Machine-learning estimates, not calculations

[ML-predicted r2SCAN] SiC (space group F-43m), P interstitial with charge +2, 3C: kinetic barrier to long-range diffusion = 2.16 eV
[ML-estimated HSE06] silicon, 1NN complex of one Au atom in place of a host Si atom with substitutional Ru on the Si site: reaction energy gain for Au_Si(0) + Ru_Si(+1) → Au_Si–Ru_Si(+1) = 1.62 eV
[surrogate HSE06] α-Al2O3, one Fe atom in place of a host Al atom next to Ga at a site normally held by Al (remark: shallow levels aren't counted): -1/-2 ionization level above the VBM = 7.46 eV
[ML-estimated HSE06] polar orthorhombic HfO2, P on O's site next to Zr on Hf's site: binding energy (attraction positive) for P_O(-1) + Zr_Hf(0) → P_O–Zr_Hf(-1) = 0.05 eV
[ML-estimated HSE06] alpha-quartz SiO2 (space group P3221), complex of an Ag_Si substitution and a Zr_Si substitution (remark: shallow levels aren't counted): ε(-2/-3) − E_V = 4.44 eV
[ML-HSE06] rutile SnO2 (space group P42/mnm), As on Sn's site next to C on O's site (remark: shallow levels aren't counted): +1/0 ionization level above the VBM = 2.77 eV
[ML-HSE06] β-Ga2O3, Ti_Ga-Ti_Ga complex (remark: shallow levels aren't counted): transition level above valence band (+2/+1) = 3.11 eV
[surrogate HSE06] wurtzite AlN (space group P63mc), Ga_Al substitution next to a hydrogen atom at an interstitial site: binding energy (attraction positive) for Ga_Al(0) + H_i(-1) → Ga_Al–H_i(-1) = 0.06 eV
[surrogate HSE06] zinc-blende BAs, F_As-Si_B pair (remark: shallow levels aren't counted): transition level above valence band (+2/+1) = 0.01 eV
[surrogate HSE06] wurtzite GaN, C on N's site next to Y on Ga's site: binding energy of the complex formed via C_N(-1) + Y_Ga(0) → C_N–Y_Ga(-1) = -0.43 eV
[ML-HSE06] cubic Y2O3, As on O's site next to N on O's site: binding energy (Fermi level at mid-gap) = 1.09 eV
[ML-predicted HSE06] wurtzite BeO, Hf on the Be site next to substitutional Sc on the Be sublattice (remark: shallow levels aren't counted): -2/-3 level, VBM-referenced = 9.26 eV
[ML-HSE06] monoclinic ZrO2 (space group P21/c), Ga occupying one Zr site adjacent to one Te atom in place of a host O atom: binding energy (positive if they attract) (between neutral defects) = 2.74 eV
[ML-HSE06] bulk hexagonal BN, one Fe atom in place of a host B atom and the Ge-on-B substitution side by side: pair binding energy at total charge 0 = 1.39 eV
[estimated HSE] rock-salt magnesium monoxide, vanadium interstitial adjacent to a substitutional Ge impurity at the Mg site: pairing energy (energy cost of separating the pair) for (Ge_Mg-vanadium_i)^-1 formed from Ge_Mg^-1 + vanadium_i^0 = 2.23 eV
[surrogate HSE06] garnet Y3Al5O12, Sn(i) with charge +2: kinetic barrier to long-range diffusion = 1.14 eV
[surrogate HSE06] cubic GaAs, nearest-neighbor pair of a H_i interstitial and cadmium substituting for gallium: binding energy (positive if they attract) (between neutral defects) = 2.06 eV
[ML-HSE06] HfZrO4 (space group Pc), Ge_Hf substitutional defect and substitutional Mg on the Hf site side by side, an ordered alloy: binding energy of the neutral pair = 0.94 eV
[surrogate HSE06] crystalline InGaZnO4, with Ga and Zn ordered in rows, aluminum in place of one gallium atom next to a silicon atom occupying an oxygen site: charge-neutral pair binding energy = -0.02 eV
[estimated r2SCAN] AlAs (space group F-43m), Sb in interstitial configuration [-1], zinc-blende: hopping barrier for long-range diffusion = 0.91 eV
[ML-estimated HSE06] anatase TiO2, interstitial Ti next to a single Se atom replacing O (remark: shallow levels aren't counted): transition level below conduction band (+3/+2) = 0.38 eV
[ML-estimated r2SCAN] In2O3 (space group Ia-3), +1 state of B on interstitial sites, bixbyite: hopping barrier for long-range diffusion = 1.58 eV
[estimated HSE06] germanium, F_Ge + V_Ge complex in charge state +1: migration barrier = 1.74 eV
[ML-predicted HSE06] hafnon, HfSiO4, Sn on Hf's site next to interstitial Co (remark: shallow levels aren't counted): +2/+1 level below the conduction band minimum = 4.35 eV